Estimates from a network trained on simulations for possibly hypothetical materials:

AlHfPd<sub>2</sub> [Fm-3m], Pd diffusing interstitially, path: the easiest; ML-r²SCAN on a learned potential's paths; barrier height for migration: 0.1 eV